At the ML-r²SCAN+rVV10 level, glassy Nb32Se68 (at.%) (remark: a learned potential made the glass) shows a density of 4.94 g/cm³.